# Predictions of a model fitted to DFT for materials that may not exist (not simulated directly)

Calculations on Al₂BaO₁₂TeTi₃ (P3̄) with ML-r2SCAN yield a m_h* of 5.8 mₑ.
Calculations on amorphous Y₂O₃-SiO₂ (molar ratio 40.8:59.2) with ML-r2SCAN (remark: a learned potential made the glass) yield an estimated bandgap energy with band tails included of 4.56 eV.
Calculations on a neutral O vacancy defect in O₇Si₂W (P4bm) (O-rich) with ML-r²SCAN+rVV10 yield a defect formation energy of 4.58 eV.
With ML-r²SCAN+rVV10, we obtain for the Br₂Ir (112̄1) surface (P6₃/m) a γ_surf of 0.18 J m⁻².
With ML-r2SCAN, we obtain for CsLu₂O₇PaSn (Pm3̄m) an electron band mass of 7.9 mₑ.
With ML-r²SCAN+rVV10, we obtain for amorphous SiO₂-B₂O₃-K₂O (molar ratio 67.5:18.5:13.9) (remark: a learned potential made the glass) an energy of formation of -2.76 eV atom⁻¹.
With ML-r²SCAN+rVV10, we obtain for amorphous Ta₂O₅-Nb₂O₅-La₂O₃ (molar ratio 62:20:18) (remark: a learned potential made the glass) a Young's modulus E of 82 GPa.
Calculations on La as a dilute alloying solute in Al (I4/mmm) with ML-r2SCAN yield a solution energy E_sol (elemental solute reference) of 0.08 eV.
With ML-r2SCAN, we obtain for YGaPt4Au4 (Cmcm) a ΔE_f of -0.51 eV atom⁻¹.
Calculations on AgCl₅KY (C2/c) with ML-r²SCAN+rVV10 yield a m_h* of 4.3 mₑ.
With ML-HSE06, we obtain for C₄H₃N₃O₄ (P2₁/c) an estimated E_g of 3.81 eV.
With an ML model of the study of a defect (r²SCAN+rVV10, against HSE06's band edges), we obtain for a Ca self-interstitial in Ca₂GeS₄ (P1̄) (remark: further charges may be stable) a ΔH_f of the defect at E_F = E_VBM + E_g/2 in its most favorable growth limit of 2.34 eV.
Calculations on BiGa₄Sn (F4̄3m) with ML-HSE06 with spin-orbit coupling yield an estimated E_g of 0.00 eV.
With ML-r²SCAN+rVV10 with HSE06 band edges, we obtain for monolayer HfSe2 on Ni(111) (remark: this method failed a lab check) an n-SBH of 0.23 eV.
Calculations on Na2Li2Mg2Sn6B9N9Se16 (P-6m2) with ML-HSE06 yield an estimated E_g of 1.07 eV.
Calculations on R3̄m CdCN₂(011̄2) covered by P6₃/mmc SrAgP(101̄2) with ML-r²SCAN+rVV10 with HSE06 band edges yield an E_v(SrAgP) - E_v(CdCN₂) of 2.08 eV.